## CuLa3Mg3Os2 [P3221]
ML-r²SCAN results
atomisation energy per atom including spin-orbit effects: 4.08 eV atom⁻¹

## B2GaY2 [Cmmm]
ML-r²SCAN results
absorptive part of the interband relative permittivity at 1 eV: 18.3

## GeLa3LiS7 [P63], at T = 300 K
ML-r²SCAN+rVV10 results
4ph percentage of the scattering rate of heat-carrying modes: 4.15

## Al4Dy3Ru4Si8 [Pmmm]
ML-r²SCAN results
√⟨v_F²⟩: 3.97 ×10⁵ m/s